Values estimated by a neural network for known or invented materials:

We ran ML-r²SCAN on AuNbSeTi (R3m, #160) and found that its product of bulk resistivity and mean free path (ρ0λ) along the optimal axis is 27 ×10⁻¹⁶ Ω m².
We ran ML-r2SCAN+rVV10 with HSE06 band edges on Pt(111) (Fm-3m) on top of Mg2SiO4(100) (Pnma) (remark: this method failed a lab check) and found that its p-type SBH is 2.8 eV.
When BCd3N3 (P63/m, #176) is calculated with ML-r²SCAN, the effective longitudinal optical phonon frequency is 50 meV.
When CaPdSi2 (Cmcm) is calculated with ML-r²SCAN, the C33 is 162 GPa.
We ran ML-r2SCAN+rVV10 on CuCrO4 (P2/m) and found that its maximum spin moment within an atomic sphere is 0.7 Bohr magnetons.
We ran ML-r2SCAN+rVV10 and r2SCAN on MoO8ThU (P3m1, #156) and found that its Fröhlich polaron coupling constant for holes is 5.
When Au5Sn2Sr8Zn (R-3, #148) is calculated with ML-r²SCAN, the bare intraband plasma frequency ħω_p is 2.1 eV.
We ran ML-r2SCAN+rVV10 on AgAuYGaO4 (R3m) and found that its magnetization M is 0.00 μB/atom.
We ran ML-r²SCAN on LaSi2SrZn2 (P-3m1, #164) and found that its Im ε_inter at ħω = 0.75 eV is 9.
When Mn2Na9Rb3Te8 (P63mc, #186) (300 K) is calculated with ML-r2SCAN+rVV10, the heat-capacity-weighted mean anharmonic linewidth relative to frequency (%) is 4.3.
When Ru2TaY (Fm-3m, #225) is calculated with ML-r2SCAN+rVV10, the average volume per atom is 17 A^3/atom.
We ran ML-r²SCAN on AlNiPtSr (R3m, #160) and found that its reflectance at 650 nm is 56 %.